Provenance: each value below was estimated by a machine-learned model emulating the named method, and none was calculated or measured. Some random noise has been added.

Density functional theory with ML-estimated r2SCAN puts the segregation energy per dopant atom for an interstitial Ru atom at the Si(110) face beneath a layer of ZrC (rock salt) (remark: an idealized interface) at -2.56 eV.
Here the interface segregation energy for the F_i defect at the junction of Ti₂AlC (MAX phase) and SiGe(001) (remark: an idealized interface) is given by ML-estimated r2SCAN as about -1.92 eV.
The ML-estimated r2SCAN value of the interface segregation energy for one Fe atom in an interstitial position in the interfacial region of ZrMo₂/Si(001) (remark: an idealized interface) is about -2.7 eV.
Within the ML-estimated r2SCAN approximation, the interfacial segregation energy (energy at the preferred interface site, taking the semiconductor interior as zero) for the Ga-on-Si substitution at the interface that SiGe(110) forms with VGe₂ (remark: an idealized interface) takes the value -0.1 eV.
We consider one Mn atom in an interstitial position at the interface that Si(001) forms with CaGe (remark: an idealized interface), for which the ML-estimated r2SCAN segregation energy per atom (most stable interface position minus a position inside the semiconductor) is -1.3 eV.
In the ML-estimated r2SCAN description of one In atom in place of a host Si atom at the interface between HfZn₂ and Si(110) (remark: an idealized interface), the best-site segregation energy is about -1.92 eV.
Next is Te substituting for Ge at the interface between NiSi₂ and Ge(110) (remark: an idealized interface), where ML-estimated r2SCAN puts the interfacial segregation energy at about -1.6 eV.
The segregation energy (minimum dopant energy over interface sites minus its energy within the semiconductor) obtained with ML-estimated r2SCAN for the Li interstitial at the junction of Ga (α-gallium) and Si(001) (remark: an idealized interface) is -1.1 eV.
The segregation energy (best interface site versus semiconductor bulk, negative values favour pile-up) obtained with ML-estimated r2SCAN for one S atom in place of a host Ge atom at the interface between NiSi₂ (fluorite type) and Ge(111) (remark: an idealized interface) is about -2.00 eV.
According to ML-estimated r2SCAN, the bulk-to-interface transfer energy (dopant energy at the best interface site minus that in the semiconductor) for an interface between ZrGe (FeB type) and SiGe(110) containing a substitutional Se atom (remark: an idealized interface) equals -1.7 eV.
The ML-estimated r2SCAN value of the segregation energy per dopant atom for an interstitial Pt atom at the buried interface of Mo (bcc)-covered Si(111) (remark: an idealized interface) is about -2.2 eV.
Evaluating the bulk-to-interface transfer energy (dopant energy at the best interface site minus that in the semiconductor) for a single Sb atom replacing Si at the ScB₁₂/Si(001) interface (remark: an idealized interface) with ML-estimated r2SCAN gives -1.13 eV.
The ML-estimated r2SCAN number for the segregation energy of an interstitial Li atom at the junction of Zr₂Cu (relaxed from COD 1524981) and Si(111) (remark: an idealized interface) is -0.69 eV.
